Machine-learning estimates, not calculations

* zinc blende GaP, pair made of an interstitial H atom and As substituting for P: ML-estimated DFT-HSE06 (remark: shallow levels aren't counted) charge-state transition level (−/+) referenced to the VBM 1.27 eV
* 4H-CSi, pair made of Ti substituting for Si and N substituting for Si: ML-DFT-HSE06 (remark: shallow levels aren't counted) charge-state transition level (0/+) referenced to the VBM 1.83 eV